Learned estimates of DFT results

| Compound | Symmetry | System | Theory | Wavenumber below which vibrational modes carry 50% of the heat current [cm-1] |
|---|---|---|---|---|
| Ba4O21SSr18 | P-1, #2 | calculated at 300 K | ML-r2SCAN+rVV10 | 42.0 |
| PtTe2F12 | Pnnm | at 300 K | ML-r2SCAN+rVV10 | 28.7 |
| Ba2IrO2S2 | C2/m, #12 | calculated at 300 K | ML-r2SCAN | 47.3 |
| BLi2O3Rb | Pmmn, #59 | calculated at 300 K | ML-r2SCAN | 79.4 |
| Bi3La19S29Sr5 | P1, #1 | calculated at 300 K | ML-r2SCAN+rVV10 | 36.2 |
| BiGa7Mg4N16Sn4 | I-42m, #121 | calculated at 300 K | ML-r2SCAN | 71.7 |
| Ba2Bi2O2Se3 | C2/m, #12 | calculated at 300 K | ML-r2SCAN+rVV10 | 39.7 |
| GdLaO2Sb2Zn2 | P4mm, #99 | calculated at 300 K | ML-r2SCAN | 50.1 |
| PZn | P-62m, #189 | calculated at 300 K | ML-r2SCAN+rVV10 | 45.5 |
| GaLa3MnS7 | P6_3, #173 | calculated at 300 K | ML-r2SCAN | 34.5 |
| Cs6SrS4 | P63mc | at 300 K | ML-r2SCAN+rVV10 | 18.5 |
| Ba2Br2Cu2GeO6 | P2_1/c, #14 | calculated at 300 K | ML-r2SCAN | 36.0 |
| SnGe2S6 | C2/c | at 300 K | ML-r2SCAN | 31.9 |
| AgAlS3Zn | Cm, #8 | calculated at 300 K | ML-r2SCAN | 34.0 |
| CaGaLiN2 | P2_1/c, #14 | calculated at 300 K | ML-r2SCAN | 77.9 |
| BaLaCuB4Se3S6 | P1 | at 300 K | ML-r2SCAN+rVV10 | 35.1 |
| MgGa2S4 (magnesium gallium sulfide) | I-42m, #121 | calculated at 300 K | ML-r2SCAN | 59.6 |
| O7RaSc4 | C2/c, #15 | calculated at 300 K | ML-r2SCAN | 51.3 |
| Mg8SSe7 | F-43m, #216 | calculated at 300 K | ML-r2SCAN | 46.8 |
| Ca6GaSi2Sb4P | P1 | at 300 K | ML-r2SCAN | 36.5 |
| CoMoO6Sr | C2, #5 | calculated at 300 K | ML-r2SCAN+U | 62.4 |
| As3Ga4P | P-43m, #215 | calculated at 300 K | ML-r2SCAN+rVV10 | 56.1 |
| K4Ca3Zr4Te4S9 | P-1 | at 300 K | ML-r2SCAN | 37.5 |
| AlBaGaPo3S6Se4 | P4/nmm, #129 | calculated at 300 K | ML-r2SCAN+rVV10 | 30.9 |
| MnOSe6Y4 | P6_3mc, #186 | calculated at 300 K | ML-r2SCAN | 45.8 |
| Sr2ZnSeS2 | Cmc21 | at 300 K | ML-r2SCAN | 41.8 |
| Au3GaO6 | P-1, #2 | calculated at 300 K | ML-r2SCAN | 55.1 |
| Hg2Mo2S7 | P-1, #2 | calculated at 300 K | ML-r2SCAN | 27.6 |
| Ga4O7Sr | C2/c, #15 | calculated at 300 K | ML-r2SCAN | 54.0 |
| Ca4MgO6Zn | C2/c, #15 | calculated at 300 K | ML-r2SCAN | 86.6 |
| Dy2Sn2O7 | Fd-3m | at 300 K | ML-r2SCAN | 49.2 |
| MgMnHfS4 | Imma | at 300 K | ML-r2SCAN | 34.3 |